Estimates for ideal, clean interfaces

## orthorhombic calcium orthostannate (010) on tetragonal krypton difluoride (112)
estimated r²SCAN+rVV10 results
work of separation per unit area: 1.78 J/m^2

## I41/amd YVO4(110) on P42/mnm MgF2(100)
estimated r²SCAN+rVV10 results
work of separation per unit area: 0.84 J/m^2

## Fm-3m VH2(111) on Pm-3m BaMoO3(111)
estimated r²SCAN+rVV10 results
work of separation per unit area: 2.83 J/m^2

## orthorhombic beryllium aluminate (010) on hexagonal beryllium oxide (112̄0)
estimated r²SCAN+rVV10 results
work of separation per unit area: 1.24 J/m^2

## film of titanium aluminide (101) on orthorhombic perovskite-type lanthanum indate (001)
estimated r²SCAN+rVV10 results
remark: this method failed a lab check: a work of adhesion's change between two substrates
interface separation energy: 3.04 J/m^2

## P4/mmm CuAu(110) on P21/m TaS3(10-2)
estimated r²SCAN+rVV10 results
work of separation per unit area: 0.8 J/m^2

## hexagonal manganese bismuth (101̄0) on cubic niobium nitride (100)
estimated r²SCAN+rVV10 results
work of separation per unit area: 0.84 J/m^2

## cubic magnesium oxide (100) on tetragonal strontium disulfide (112)
estimated r²SCAN+rVV10 results
work of separation per unit area: 0.62 J/m^2

## orthorhombic copper monotelluride (001) on monoclinic tantalum trisulfide (101̄)
estimated r²SCAN+rVV10 results
work of separation per unit area: 0.24 J/m^2

## film of cadmium(0001) on B-terminated rhombohedral MoB2-type molybdenum diboride (0001)
estimated r²SCAN+rVV10 results
remark: this method has passed no lab check, and failed one on pairs that react
interface separation energy: 1.44 J/m^2

## P6/mmm YSi2(10-10) on Fm-3m ThN(100)
estimated r²SCAN+rVV10 results
work of separation per unit area: 1.94 J/m^2

## Fm-3m CoSi2(110) on C2/c Pd5B2(100)
estimated r²SCAN+rVV10 results
work of separation per unit area: 3.34 J/m^2

## P-6m2 WC(11-20) on P4/mbm Nb3Si2(111)
estimated r²SCAN+rVV10 results
work of separation per unit area: 4.58 J/m^2

## cubic indium monotelluride (100) on cubic neodymium nitride (100)
estimated r²SCAN+rVV10 results
remark: this method failed a lab check: work of separation
work of separation per unit area: 0.92 J/m^2

## cubic V₃Sb(100) on hexagonal manganese arsenide (101̄0)
estimated r²SCAN+rVV10 results
work of separation per unit area: 2.67 J/m^2

## hexagonal dysprosium(101̄0) on rhombohedral boron subarsenide (101̄1)
estimated r²SCAN+rVV10 results
remark: this method failed a lab check: work of separation
work of separation per unit area: 3.95 J/m^2

## orthorhombic Hf₃AlN(010) on hexagonal samarium(0001)
estimated r²SCAN+rVV10 results
work of separation per unit area: 2.88 J/m^2

## tetragonal CdZnTe₂(100) [zincblende (110)] on monoclinic copper germanium selenide (010)
estimated r²SCAN+rVV10 results
work of separation per unit area: 0.33 J/m^2

## cubic zinc telluride (111)B on cubic gallium antimonide (111)B
estimated r²SCAN+rVV10 results
work of separation per unit area: 0.6 J/m^2

## cubic LaRh₂(111) on rhombohedral Sb₂Te₂Se(0001)
estimated r²SCAN+rVV10 results
remark: this method failed a lab check: work of separation
work of separation per unit area: 1.42 J/m^2

## cubic V₃Ge(110) on tetragonal zinc fluoride (110)
estimated r²SCAN+rVV10 results
remark: this method failed a lab check: work of separation
work of separation per unit area: 2 J/m^2

## orthorhombic vanadium monoboride (010) on hexagonal KSnAs(101̄0)
estimated r²SCAN+rVV10 results
remark: this method failed a lab check: work of separation
work of separation per unit area: 2.58 J/m^2

## cubic Pd₁₆S₇(110) on cubic rubidium calcium fluoride (110)
estimated r²SCAN+rVV10 results
remark: this method failed a lab check: work of separation
work of separation per unit area: 0.78 J/m^2

## cubic nickel(111) on monoclinic Ag₂SiS₃(001)
estimated r²SCAN+rVV10 results
remark: this method failed a lab check: work of separation
work of separation per unit area: 1.33 J/m^2